Machine-learning estimates, not calculations

According to ML-HSE06, a Sr_Ga substitution next to a nitrogen atom at an interstitial site in beta-Ga2O3 [C2/m] has a binding energy (positive if they attract) (Sr_Ga(0) + N_i(+2) → Sr_Ga–N_i(+2)) of 0.74 eV.

At the surrogate r2SCAN level, W_Sc with a neighbouring V_Sc in the -2 charge state in Sc2O3 (bixbyite) shows a migration energy of 3.05 eV.

According to surrogate r2SCAN, diffusing Pt interstitials in charge state +2 in cubic BN has a hopping barrier for long-range diffusion of 1.93 eV.

According to ML-HSE06, the Ta_Hf-Cr_i complex in HfO2 [Pca21] has a binding energy at E_F = the host's own trapped hole's level of -0.31 eV.